melt-quenched amorphous SiO2-Na2O-Al2O3 (molar ratio 77.3:17.2:5.5) by ML-r²SCAN (remark: a learned potential made the glass) -> static relative permittivity 5.34
CaHfO3 (calcium hafnium oxide) (Pnma, No. 62), migration of the calcium vacancy, ion charge: 2, path: the easiest by ML-HSE06 on a learned potential's paths -> activation barrier for hopping 2.99 eV
AgNbO3/Ba0.5Sr0.5Hf0.25Ti0.75O3, strained to PrScO3 (001) by an ML model of a dielectric-dependent hybrid+SOC (remark: this method failed a lab check) -> CBO (Ba0.5Sr0.5Hf0.25Ti0.75O3 − AgNbO3) 0.59 eV
Ge/In0.625Al0.375P, strained to Si0.59375Ge0.40625 (110) by ML-HSE06+SOC (remark: this method failed a lab check) -> VBO (Ge − In0.625Al0.375P) 1.14 eV
Cu3NbS4 (P-43m) by ML-r2SCAN+rVV10 -> modulus of rigidity (G) 28.3 GPa
Pt3CuCa2 (Cmmm) by ML-r²SCAN -> predicted bandgap energy 0.00 eV
Sr2RuGaN (P4/mmm, No. 123) by ML-r²SCAN -> plasma energy 4.36 eV
Sr4Ca2InH4Pd5 (P1) by ML-r²SCAN -> modulus of rigidity (G) 19.8 GPa
LiInRh2Al2 (P-3m1), (10-10) surface by ML-r²SCAN -> WF 3.62 eV
Zr6TaN8 (Fm-3m, No. 225), (110) facet by an ML model of the study of adsorption in HSE06 (starting from r2SCAN's structures) -> ΔE_ads(CO) at the HSE06 level -1.61 eV
Ba5Bi2OSe (P4/mmm, No. 123) by ML-HSE -> predicted bandgap energy 0.90 eV
Au(111) bonded to LaScO3(010) by ML-r2SCAN+rVV10 with HSE06 band edges -> Schottky barrier Φn 3.99 eV